# Properties predicted by machine learning for known or invented materials

Calculations on Rb2Li2ZrS4 (P-1) with ML-HSEsol yield an estimated band gap of 3.44 eV.

Calculations on a (100)-oriented surface of PtSi₂ (Fm3̄m) with ML-DFT (r2SCAN) yield a surface energy γ of 1.13 J m⁻².

With ML-r2SCAN+rVV10 with HSE06 band edges, we obtain for a lead titanate (100) (Pm3̄m)/zinc selenide (110) (F4̄3m) junction an Ev(film) - Ev(substrate) of -0.93 eV.

Calculations on copper(001) on top of X1 oxyorthosilicate-type lanthanum oxyorthosilicate (100) with ML-r2SCAN+rVV10 (remark: this method failed a lab check) yield an ideal work of separation (W_sep) of 1.01 J m⁻².